Machine-learning estimates, not calculations

We ran ML-predicted HSE06 on substitutional Zr on the B sublattice paired with a Be atom at an interstitial site in h-BN and found that its binding energy associated with Zr_B(+1) + Be_i(0) → Zr_B–Be_i(+1) is 2.5 eV.